Estimates, from a fitted model

ML-estimated band gap energy [eV]:
Pb0.97Hg0.03Br2 is 3.6
CsSe6Sn2Yb is 1.3
tetragonal Pb0.4Zn0.6O (P4/nmm) is 2.6
SiPbS3 is 2.6
tetragonal Ca0.72Cd11.28Ge17B8O58 (P-4) is 4.4
CeCsO2 is 3.0
Te2N is 1.0
Cs4SnBr6 is 3.6